Estimates for ideal, clean interfaces

When P4/mmm NbIr(101) on R-3m SnSb2Te4(0001) is calculated with ML-estimated r2SCAN+rVV10 (remark: this method failed a lab check: work of separation), the ideal work of separation (W_sep) is 1.59 J/m2.

When F-43m CdTe(110) on Pa-3 MgSe2(110) is calculated with ML-estimated r2SCAN+rVV10, the ideal work of separation (W_sep) is 0.79 J/m2.

We ran ML-estimated r2SCAN+rVV10 on a Pt2Ge3(001) [Pnma]/SrF2(111) [Fm-3m] junction (remark: this method failed a lab check: work of separation) and found that its ideal work of separation (W_sep) is 0.43 J/m2.

We ran ML-estimated r2SCAN+rVV10 on a GaPO4(0001) [P3121]/BaAgSb(0001) [P63/mmc] junction and found that its ideal work of separation (W_sep) is 2.16 J/m2.